# Estimates from a network trained on simulations for materials that may not exist

Within ML-r2SCAN, NiCu6Sn in C2/m is found to have an absorptance averaged over the solar spectrum in the opaque limit of 28.0 %.
Mg$_{7}$Zn$_{10}$ intermetallic in Pbcm was studied in ML-r2SCAN, where its absorptance averaged over the solar spectrum in the opaque limit equals 18.6 %.
Within ML-r2SCAN, Y2PdGe3 in Fmmm is found to have an absorptance averaged over the solar spectrum in the opaque limit of 50.2 %.
Sc$_{8}$RhPd$_{2}$ intermetallic in C2/m was studied in ML-r2SCAN, where its absorptance averaged over the solar spectrum in the opaque limit equals 47.6 %.
ZrRhAuZn intermetallic in I$\bar{4}$m2 was studied in ML-r2SCAN, where its absorptance averaged over the solar spectrum in the opaque limit equals 44.1 %.
Sr2Ir3Ge in R-3m was studied in ML-r2SCAN, where its absorptance averaged over the solar spectrum in the opaque limit equals 34.5 %.
Within ML-r2SCAN, the palladium gold antimonide Pd$_{4}$AuSb in C2/m is found to have an absorptance averaged over the solar spectrum in the opaque limit of 34.8 %.
Within ML-r2SCAN, the barium strontium boride Ba$_{2}$SrB$_{18}$ in P4/mmm is found to have an absorptance averaged over the solar spectrum in the opaque limit of 70.7 %.